Surrogate-model predictions

At the surrogate r²SCAN+rVV10 level, Fm-3m Li2S(111) on Fddd Ag2SeO4(001) shows a work of separation of 0.68 J/m².

According to surrogate r²SCAN+rVV10, monoclinic MgWO4 (010) on a tetragonal CdSiAs2 (110) substrate has a work of separation of 0.24 J/m².

According to surrogate r²SCAN+rVV10, rhombohedral Y2C (10-14) on a hexagonal LaZn5 (10-10) substrate has a work of separation of 2.15 J/m².

At the surrogate r²SCAN+rVV10 level, WC-type ZrTe (10-10) on an orthorhombic Ru2Si (100) substrate shows a work of separation of 2.54 J/m².

According to surrogate r²SCAN+rVV10, orthorhombic RuB2 (100) on a rhombohedral Sr2NI (10-14) substrate (remark: this method failed a lab check: work of separation) has a work of separation of 2.12 J/m².

According to surrogate r²SCAN+rVV10, cubic YZn (111) on a cubic LaP (100) substrate (remark: this method failed a lab check: work of separation) has a work of separation of 1.71 J/m².

According to surrogate r²SCAN+rVV10, trigonal SiTe2 (0001) on a fluorite CaF2 (111) substrate (remark: this method failed a lab check: work of separation) has a work of separation of 0.25 J/m².

At the surrogate r²SCAN+rVV10 level, orthorhombic Ag2O3 (010) on a TiO2 (112) [I4_1/amd] substrate shows a work of separation of 1.4 J/m².

According to surrogate r²SCAN+rVV10, fcc Pd (100) on an α-BiTaO4 (010) substrate (remark: this method failed a lab check: work of separation) has a work of separation of 0.82 J/m².

According to surrogate r²SCAN+rVV10, α-V3S (101) on a CsCl-type HoHg (111) substrate has a work of separation of 2.76 J/m².

According to surrogate r²SCAN+rVV10, orthorhombic Y3Ge4 (001) on a rhombohedral KErTe2 (0001) substrate (remark: this method failed a lab check: work of separation) has a work of separation of 0.4 J/m².

According to surrogate r²SCAN+rVV10, cubic Rb2TeCl6 (100) on an orthorhombic MgTe2O5 (001) substrate has a work of separation of 0.33 J/m².